Estimates, from a fitted model

As discussed, the ML-estimated shear modulus of ZnSiAsP is 47.2 GPa.
Short answer: ML-estimated shear modulus of Mn2.43Fe0.47Ca0.084Sr0.036Al1.98Si3O12 is 99 GPa.